* Au2ZnO4 (I41/a): ML-r²SCAN energy separation between the two lowest conduction bands 0.25 eV
* AcRhH6 (R-3m): ML-r²SCAN energy separation between the two lowest conduction bands 2.42 eV